Values estimated by a neural network

ML-DFT-r2SCAN predicts that ordered Hf0.4Zr0.3Ti0.3PbO3 [#2] has an estimated band gap Eg of 2.70 eV.
ML-r2SCAN+rVV10 gives Rh(001)/CdF2(111) (remark: this method failed a lab check) a W_sep of 0.98 J m-2.
ML-r2SCAN+rVV10 with HSE06 band edges predicts that Im-3m Fe(110) on P-4m2 Si3Ge(112) [diamond structure (110)] (remark: this method failed a lab check) has an Ec − EF at the interface of 0.36 eV.
ML-DFT-r2SCAN predicts that a neutral missing N atom in GaN3Zr6 [#11] (N-rich) has a formation energy of 3.99 eV.
ML-HSE06+SOC predicts that the GaSb/GaAs0.75Sb0.25 interface, pseudomorphic on InAs(001) (remark: this method failed a lab check) has a ΔEc (GaAs0.75Sb0.25 relative to GaSb) of -0.64 eV.
ML-DFT-r2SCAN predicts that AmSn2Pt3 [P6/mmm] has an estimated band gap Eg of 0.00 eV.
ML-r2SCAN+rVV10 predicts that Al35.8Mg7.3O48.3N8.5 glass (remark: a learned potential made the glass) has a Young's modulus of 160 GPa.
ML-DFT-r2SCAN predicts that the (102) Mn2Pt3Sn surface [#12] has a WF of 4.51 eV.
ML-DFT-r2SCAN predicts that the (01-1) Hf8O15 surface [#1] has an ionisation energy of 3.92 eV.
ML-DFT-r2SCAN predicts that F6KRb2Sb [#225] has a hole effective mass mp* of 4.1 m₀.
ML-DFT-r2SCAN predicts that a neutral missing Rh atom in Ge4Rh4Sr3 [#217] (Rh-rich) has a formation energy of 1.85 eV.
ML-r2SCAN+rVV10, without spin-orbit coupling, averaged at 300 K, over all directions predicts that Ac3O7Ta [#63] has a ⟨mh*⟩ of 2.15 m₀.
ML-r2SCAN+rVV10 gives the fcc Ag(110)/trirutile MgSb2O6(100) interface (remark: this method failed a lab check) a W_sep of 1.14 J m-2.
ML-HSE06+SOC gives the InSb/Al0.25Ga0.75P interface, pseudomorphic on Ge(110) (remark: this method failed a lab check) a ΔEc (Al0.25Ga0.75P relative to InSb) of 0.72 eV.
ML-DFT-r2SCAN predicts that the (114) surface of CuAu6Tl [I4/mmm] has a surface energy σ of 0.72 J m-2.
ML-DFT-r2SCAN predicts that GaN2Zr3 [#194] has a G-modulus of 112 GPa.